Machine-learning estimates, not calculations

At the ML-estimated HSE06 hybrid DFT level, a Sn–Fe defect pair (Sn_Si–Fe_i) in diamond cubic Si in Fd-3m (remark: shallow levels aren't counted) shows a (0/+) thermodynamic transition level above the valence band edge of 0.79 eV.

At the surrogate HSE06 hybrid DFT level, a B–C defect pair (B_Hf–C_Hf) in monoclinic HfO2 in P21/c (remark: shallow levels aren't counted) shows a (+/2+) thermodynamic transition level above the valence band edge of 0.65 eV.

According to surrogate HSE06 hybrid DFT, an As–Mg defect pair (As_Si–Mg_Si) in 4H-SiC (remark: shallow levels aren't counted) has a (0/+) thermodynamic transition level above the valence band edge of 0.31 eV.

According to ML-predicted HSE06 hybrid DFT, a Cl–N defect pair (Cl_O–N_O) in rocksalt MgO (remark: shallow levels aren't counted) has a (2+/4+) thermodynamic transition level above the valence band edge of 0.09 eV.

At the ML-predicted HSE06 hybrid DFT level, a Sb–H defect pair (Sb_La–H_i) in hexagonal La2O3 in P-3m1 (remark: shallow levels aren't counted) shows a (-/+) thermodynamic transition level above the valence band edge of 3.34 eV.

At the ML-estimated HSE06 hybrid DFT level, a P–Sc defect pair (P_Ti–Sc_Ti) in tetragonal SrTiO3 in I4/mcm (remark: shallow levels aren't counted) shows a (2-/0) thermodynamic transition level above the valence band edge of 3.33 eV.

According to surrogate HSE06 hybrid DFT, a Bi–O defect pair (Bi_Ge–O_Ge) in diamond-cubic Ge (remark: shallow levels aren't counted) has a (0/+) thermodynamic transition level above the valence band edge of 0.49 eV.

According to ML-predicted HSE06 hybrid DFT, a Ba–Mg defect pair (Ba_Zr–Mg_Zr) in baddeleyite (ZrO2) (remark: shallow levels aren't counted) has a (2-/0) thermodynamic transition level above the valence band edge of 1.4 eV.

At the estimated HSE06 hybrid DFT level, a vacancy–F defect pair (Va_Ga–F_i) in beta-Ga2O3 (remark: shallow levels aren't counted) shows a (2-/0) thermodynamic transition level above the valence band edge of 1.99 eV.

At the ML-predicted HSE06 hybrid DFT level, a Ga–Si defect pair (Ga_Ti–Si_Ti) in rutile (TiO2) (remark: shallow levels aren't counted) shows a (-/0) thermodynamic transition level above the valence band edge of 0.46 eV.

According to ML-HSE06 hybrid DFT, a La–Zr defect pair (La_Hf–Zr_i) in HfZrO4 in Pc (chemically ordered alloy) (remark: shallow levels aren't counted) has a (-/0) thermodynamic transition level above the valence band edge of 4.55 eV.

According to estimated HSE06 hybrid DFT, a Bi–S defect pair (Bi_C–S_C) in C in Fd-3m (remark: shallow levels aren't counted) has a (-/0) thermodynamic transition level above the valence band edge of 4.04 eV.

At the ML-estimated HSE06 hybrid DFT level, N on O's site next to P on Hf's site in HfSiO4 in I41/amd (remark: shallow levels aren't counted) shows a (0/+) thermodynamic transition level above the valence band edge of 1.82 eV.

According to ML-estimated HSE06 hybrid DFT, a Si–Ti defect pair (Si_N–Ti_Ga) in alpha-GaN (remark: shallow levels aren't counted) has a (0/+) thermodynamic transition level above the valence band edge of 0.95 eV.

At the surrogate HSE06 hybrid DFT level, a N–Zn defect pair (N_S–Zn_W) in tungstenite (WS2) in P63/mmc (remark: shallow levels aren't counted) shows a (3-/2-) thermodynamic transition level above the valence band edge of 1.25 eV.

According to estimated HSE06 hybrid DFT, a Si–Ti defect pair (Si_W–Ti_W) in 2H-WSe2 in P63/mmc (remark: shallow levels aren't counted) has a (-/0) thermodynamic transition level above the valence band edge of 0.12 eV.

According to ML-HSE06 hybrid DFT, a Ba–Hf defect pair (Ba_In–Hf_In) in bixbyite In2O3 in Ia-3 (remark: shallow levels aren't counted) has a (0/+) thermodynamic transition level above the valence band edge of 0.51 eV.

At the ML-predicted HSE06 hybrid DFT level, a Fe–Si defect pair (Fe_Cd–Si_Cd) in cubic CdTe (remark: shallow levels aren't counted) shows a (0/2+) thermodynamic transition level above the valence band edge of 1.31 eV.

At the ML-predicted HSE06 hybrid DFT level, Na on Si's site next to a vacancy of N in Si2N2O in Cmc21 (remark: shallow levels aren't counted) shows a (-/0) thermodynamic transition level above the valence band edge of 2.11 eV.

According to ML-estimated HSE06 hybrid DFT, P on Ge's site next to S on Si's site in zinc-blende SiGe in F-43m (an ordered alloy) (remark: shallow levels aren't counted) has a (0/+) thermodynamic transition level above the valence band edge of 0.92 eV.

According to surrogate HSE06 hybrid DFT, Se on As's site next to interstitial As in cubic BAs in F-43m (remark: shallow levels aren't counted) has a (0/+) thermodynamic transition level above the valence band edge of 0.34 eV.

According to surrogate HSE06 hybrid DFT, a Mo–vacancy defect pair (Mo_In–Va_P) in cubic InP in F-43m (remark: shallow levels aren't counted) has a (-/0) thermodynamic transition level above the valence band edge of 1.21 eV.

At the ML-predicted HSE06 hybrid DFT level, Ag on Al's site next to Na on Al's site in wurtzite AlN in P63mc (remark: shallow levels aren't counted) shows a (-/0) thermodynamic transition level above the valence band edge of 1.35 eV.

At the ML-estimated HSE06 hybrid DFT level, Nb on Si's site next to interstitial Mn in beta-Si3N4 in P63/m (remark: shallow levels aren't counted) shows a (2-/-) thermodynamic transition level above the valence band edge of 5.12 eV.